Surrogate-model predictions

surrogate HSE06 run on anatase TiO2 in I41/amd, bromine replacing an oxygen atom next to indium on the titanium site finished: binding energy (positive if they attract) (Fermi level at mid-gap) = 0.22 eV
ML-estimated HSE06 run on bulk 2H-MoS2, P in place of one S atom beside a Ge atom occupying a Mo site (remark: shallow levels aren't counted) finished: -1/-2 charge-state transition energy above the VBM = 0.86 eV
surrogate HSE06 run on α-Al2O3 in R-3c, substitutional Be on the Al site immediately neighbouring substitutional Mg on the Al site (remark: shallow levels aren't counted) finished: transition level for -1/-2 relative to the VBM = 1.84 eV
ML-HSE06 run on wurtzite ZnO in P63mc, 1NN complex of N occupying one O site with Sn at a site normally held by Zn finished: neutral-state association energy = 2.73 eV
ML-HSE06 run on monoclinic ZrO2, Sr_Zr-Li_i pair finished: charge-conserving binding energy for Sr_Zr(-2) + Li_i(+1) → Sr_Zr–Li_i(-1) = 0.59 eV
ML-estimated HSE06 run on α-quartz GeO2, Si_Ge substitution next to a Mn_i interstitial finished: binding energy (attraction positive) for Si_Ge(0) + Mn_i(-1) → Si_Ge–Mn_i(-1) = 0.18 eV
surrogate HSE06 run on 4H-SiC, nearest-neighbour pair of B substituting for C and substitutional Sb on the Si site finished: charge-neutral pair binding energy = 3.57 eV
ML-predicted HSE06 run on Hf0.5Zr0.5O2 in hafnia's polar orthorhombic form, with Hf and Zr in alternate (001) planes, Ca on Hf's site next to Zn on Zr's site finished: energy lowering upon pairing, Ca_Hf(0) + Zn_Zr(0) → Ca_Hf–Zn_Zr(0) = 1.2 eV